Estimates for ideal, clean interfaces

According to ML-r²SCAN+rVV10, P4/mmm MnIr(110) on Pm-3m TmAu(100) has a work of separation of 3.57 J/m².

At the ML-r²SCAN+rVV10 level, a PdCoO₂(011̄2)/VNi₃(112) junction shows a work of separation of 3.2 J/m².

At the ML-r²SCAN+rVV10 level, a TaRu(101)/ScB₂(0001) junction shows a work of separation of 5.75 J/m².

At the ML-r²SCAN+rVV10 level, a NdB₆(111)/TaN(101̄0) (P6̄2m) junction shows a work of separation of 3.39 J/m².

According to ML-r²SCAN+rVV10, a ZnSe₂(100)/BaHCl(001) junction has a work of separation of 0.43 J/m².

According to ML-r²SCAN+rVV10, a LaZn₅(112̄1)/RbErO₂(0001) junction (remark: this method failed a lab check: work of separation) has a work of separation of 0.35 J/m².

According to ML-r²SCAN+rVV10, a rhombohedral InSe(0001)/Cs₂TeBr₆(111) junction has a work of separation of 0.22 J/m².

According to ML-r²SCAN+rVV10, a MgI₂(011̄1)/LiCl(100) junction has a work of separation of 0.22 J/m².

According to ML-r²SCAN+rVV10, P21/c La2Si2O7(011) on Pnma LaGaO3(001) has a work of separation of 1.07 J/m².

According to ML-r²SCAN+rVV10, a BaS(100)/BaBr₂(100) junction has a work of separation of 0.29 J/m².

At the ML-r²SCAN+rVV10 level, Pa-3 CuS2(100) on P21/m ZrTe3(001) shows a work of separation of 0.31 J/m².

According to ML-r²SCAN+rVV10, Ta(110)/MgSiN₂(100) (remark: this method failed its lab check) has a work of separation of 2.73 J/m².

According to ML-r²SCAN+rVV10, a Ti₂InN(101̄0)/MnGa(001) junction has a work of separation of 2.05 J/m².

According to ML-r²SCAN+rVV10, a TiGa₃(112)/Mo(110) junction has a work of separation of 4.4 J/m².

At the ML-r²SCAN+rVV10 level, a HfW₂(100)/AgAlO₂(101̄0) junction (remark: this method failed a lab check: work of separation) shows a work of separation of 2.56 J/m².

According to ML-r²SCAN+rVV10, Pm-3m PrMg(100) on F-43m SiC(100) (remark: this method failed a lab check: work of separation) has a work of separation of 4.11 J/m².

According to ML-r²SCAN+rVV10, a Ta₂Se(001)/Au(100) junction has a work of separation of 0.9 J/m².

At the ML-r²SCAN+rVV10 level, an YP(100)/BaAg₅(101̄0) junction shows a work of separation of 1.14 J/m².

At the ML-r²SCAN+rVV10 level, a LaPb₃(111)/TlBiS₂(0001) junction (remark: this method failed a lab check: work of separation) shows a work of separation of 0.39 J/m².

According to ML-r²SCAN+rVV10, a SrPd₅(0001)/SmSF(001) junction (remark: this method failed a lab check: work of separation) has a work of separation of 1.66 J/m².

According to ML-r²SCAN+rVV10, a NiMnSb(100)/Ni₃Se₂(101̄1) junction has a work of separation of 2.21 J/m².

According to ML-r²SCAN+rVV10, a Bi₂Te₂S(0001)/BaTe₂(100) junction has a work of separation of 0.37 J/m².

At the ML-r²SCAN+rVV10 level, a PbS(100)/GaAs(100) junction shows a work of separation of 0.77 J/m².

At the ML-r²SCAN+rVV10 level, a Ge(100)/LaScO₃(001) junction shows a work of separation of 1.22 J/m².

At the ML-r²SCAN+rVV10 level, a LaSb(100)/Ti₂InN(101̄0) junction shows a work of separation of 1.13 J/m².

At the ML-r²SCAN+rVV10 level, Al(111)/BaO-terminated BaSnO₃(001) (remark: this method failed a lab check: a work of adhesion's change between two substrates) shows a work of separation of 1.07 J/m².

According to ML-r²SCAN+rVV10, an YSi(111)/SiGe(110) junction (remark: this method failed a lab check: work of separation) has a work of separation of 2.17 J/m².

According to ML-r²SCAN+rVV10, a PrB₆(111)/Al₆Ge₅(101̄1) junction (remark: this method failed a lab check: work of separation) has a work of separation of 1.33 J/m².

At the ML-r²SCAN+rVV10 level, a VIr₃(100)/Ag(100) junction shows a work of separation of 3.61 J/m².

At the ML-r²SCAN+rVV10 level, Sn(100) on MoB(112) (α-MoB structure) (remark: this method has passed no lab check, and failed one on pairs that react) shows a work of separation of 1.94 J/m².

At the ML-r²SCAN+rVV10 level, a CoSi(100)/WB(112) junction shows a work of separation of 3.94 J/m².

At the ML-r²SCAN+rVV10 level, a SrPd₂(110)/Ca₃WO₆(010) junction (remark: this method failed a lab check: work of separation) shows a work of separation of 1.91 J/m².